Rough figures, taken from calculations and perturbed at random

We ran approximate HSE06 on a Va$_\text{Hf}$-H$_\text{i}$ pair in monoclinic HfO$_{2}$ [P2$_{1}$/c, #14] (remark: the host may rearrange around v_Hf–H_i(0); the host may rearrange around v_Hf(-1)) and found that its binding energy ((Va$_\text{Hf}$-H$_\text{i}$)[0] formed from Va$_\text{Hf}$[-] + H$_\text{i}$[+], positive if bound) is 2.13 eV.

We ran approximate HSE06 on Be on Si's site next to P on Si's site in 4H-SiC [P63mc] and found that its (-/0) defect level above the top of the valence band is 0.46 eV.

We ran approximate HSE06 on Ga on Hf's site next to N on O's site in HfZrO4 [Pc] (an ordered alloy) and found that its binding energy ((Ga$_\text{Hf}$-N$_\text{O}$)[3+] formed from Ga$_\text{Hf}$[-] + N$_\text{O}$[4+], positive if bound) is 2.43 eV.